- amorphous SiO2/HfO2 with a mixed-oxide dipole layer (50% Gd, 50% Yb, 3.6×10¹⁴ cations/cm²): ML-r2SCAN (remark: a learned potential made the glass; this method failed a lab check; the HfO2 is largely crystalline) Vth change -0.37 V
- AlAg3GeS5 (P2_1, no. 4), (001) slab: ML-r2SCAN ionization energy 5.9 eV
- Cs2NaYF6 (Fm-3m): ML-r2SCAN clamped-ion dielectric permittivity ε(∞) 2.2
- crystalline PdNi on amorphous Al2O3 with 2 O/nm² between them: ML-r2SCAN (remark: a learned potential made the glass; this method failed a lab check) effective gate work function φm,eff 5.5 eV
- film of GdSi on GaN(0001): ML-r2SCAN with HSE06 band edges (remark: this method failed a lab check; 4f levels left out) n-type SBH 0.5 eV
- Cs2AgAu (Amm2): ML-r2SCAN predicted band gap 0.0 eV
- Ru2MgTe5 (Pca2_1, no. 29): ML-r2SCAN+rVV10 B0 94 GPa
- La2SiSb4 (P-4m2, no. 115), (100) slab: ML-r2SCAN WF 4.0 eV